{"formula": "Mo₉W₃Se₈S₅₆", "sg": "P2₁, monoclinic", "xc": "ML-r²SCAN", "remark": "without LO-TO splitting", "highest phonon wavenumber at q = 0 (without LO–TO splitting) [cm-1]": 543}
{"formula": "AgFeSe2", "sg": "I-42d", "xc": "ML-r²SCAN", "remark": "without LO-TO splitting", "highest phonon wavenumber at q = 0 (without LO–TO splitting) [cm-1]": 262}
{"formula": "Mg₃La₃(BO₃)₅", "sg": "P6₃mc, hexagonal", "xc": "ML-r²SCAN", "remark": "without LO-TO splitting", "highest phonon wavenumber at q = 0 (without LO–TO splitting) [cm-1]": 1334}
{"formula": "YNb₅In₃Pt intermetallic", "sg": "Immm, orthorhombic", "xc": "ML-r²SCAN", "remark": "without LO-TO splitting", "highest phonon wavenumber at q = 0 (without LO–TO splitting) [cm-1]": 238}
{"formula": "InGaSe₃ (indium gallium selenide)", "sg": "P6₁, hexagonal", "xc": "ML-r²SCAN", "remark": "without LO-TO splitting", "highest phonon wavenumber at q = 0 (without LO–TO splitting) [cm-1]": 269}
{"formula": "CaCN₂", "sg": "R3̄m, rhombohedral", "xc": "ML-r²SCAN", "remark": "without LO-TO splitting", "highest phonon wavenumber at q = 0 (without LO–TO splitting) [cm-1]": 2102}
{"formula": "CaSnTiO5", "sg": "C2/c", "xc": "ML-r2SCANh", "remark": "without LO-TO splitting", "highest phonon wavenumber at q = 0 (without LO–TO splitting) [cm-1]": 834}
{"formula": "HfV₃Ga₇Ag₃BiO₁₇", "sg": "Imm2, orthorhombic", "xc": "ML-r²SCAN", "remark": "without LO-TO splitting", "highest phonon wavenumber at q = 0 (without LO–TO splitting) [cm-1]": 761}